Machine-learning estimates, not calculations

{"formula": "4H-SiC", "case": "complex of substitutional Cl on the C sublattice and N replacing a Si atom", "xc": "ML-HSE06", "remark": "shallow levels aren't counted", "+2/+1 level relative to the VBM [eV]": 2.19}
{"formula": "monoclinic HfO2", "case": "Sc_Hf-Mn_i complex", "xc": "ML-estimated HSE06", "remark": "shallow levels aren't counted", "ε(+2/+1) referenced to the valence band edge [eV]": 2.26}
{"formula": "quartz (SiO2)", "sg": "P3221", "case": "Sr on Si's site next to interstitial Be", "xc": "surrogate HSE06", "remark": "shallow levels aren't counted", "transition level above valence band (0/-1) [eV]": 6.35}